Surrogate-model predictions for known or invented materials (not calculations).

In(101) on RuO2(101) (rutile structure); ML-r2SCAN+rVV10 (remark: this method failed a lab check); separation work 1.7 J/m²
Cr(110)/NiSi(011); ML-r2SCAN+rVV10 (remark: this method failed a lab check); separation work 3.7 J/m²
Pt$_3$Sn(111)/HfN(110); ML-r2SCAN+rVV10 (remark: this method failed a lab check); separation work 3.7 J/m²
Ce(001)/Ti-terminated TiB$_2$(0001); ML-r2SCAN+rVV10 (remark: this method failed a lab check); separation work 3.2 J/m²
Na(110)/RuB$_2$(210); ML-r2SCAN+rVV10 (remark: this method failed a lab check); separation work 1.7 J/m²
Ru(0001)/YAlO$_3$(010); ML-r2SCAN+rVV10 (remark: this method failed a lab check); separation work 2.2 J/m²
CuAu(101) on LaScO3(001) (orthorhombic perovskite structure); ML-r2SCAN+rVV10 (remark: this method failed a lab check); separation work 1.1 J/m²
Al(111)/Y$_2$SiO$_5$(−111); ML-r2SCAN+rVV10 (remark: this method failed a lab check); separation work 1.0 J/m²
Co(0001)/SnO$_2$(101); ML-r2SCAN+rVV10 (remark: this method failed a lab check); separation work 2.3 J/m²
W(110)/Ni$_2$B(101); ML-r2SCAN+rVV10 (remark: this method failed a lab check); separation work 5.2 J/m²
V(110) on BaO(001) (rock salt structure); ML-r2SCAN+rVV10 (remark: this method failed a lab check); separation work 1.5 J/m²
Ti(0001)/Co-terminated CoSi(111); ML-r2SCAN+rVV10 (remark: this method failed a lab check); separation work 4.8 J/m²
Rh(111)/C49-type TiSi$_2$(111); ML-r2SCAN+rVV10 (remark: this method failed a lab check); separation work 4.6 J/m²
Bi(0001)/Al-terminated LiAlO$_2$(101); ML-r2SCAN+rVV10 (remark: this method failed a lab check); separation work 0.4 J/m²
NiAl(110) on InTaO4(010) (wolframite structure); ML-r2SCAN+rVV10 (remark: this method failed a lab check); separation work 1.5 J/m²
Pb(111)/CaTiO$_3$(100); ML-r2SCAN+rVV10 (remark: this method failed a lab check); separation work 0.5 J/m²
Ag(111) on K-ended KMgF3(001) (cubic perovskite structure); ML-r2SCAN+rVV10 (remark: this method failed a lab check); separation work 0.3 J/m²
Ni(001)/ZrC(001); ML-r2SCAN+rVV10 (remark: this method failed a lab check); separation work 3.3 J/m²
Ta(110)/LiCl(001); ML-r2SCAN+rVV10 (remark: this method failed a lab check); separation work 0.4 J/m²
Co(0001)/B-terminated ScB$_2$(11−21); ML-r2SCAN+rVV10 (remark: this method failed a lab check); separation work 4.5 J/m²
Sn(100)/CaCO$_3$(10−14); ML-r2SCAN+rVV10 (remark: this method failed a lab check); separation work 0.4 J/m²
La(001)/β-gallia-type Ga$_2$O$_3$(100); ML-r2SCAN+rVV10 (remark: this method failed a lab check); separation work 1.8 J/m²
CuZn(110) on SiO2(001) (α-cristobalite structure); ML-r2SCAN+rVV10 (remark: this method failed a lab check); separation work 1.6 J/m²
W(110)/V-terminated SrVO$_3$(001); ML-r2SCAN+rVV10 (remark: this method failed a lab check); separation work 3.3 J/m²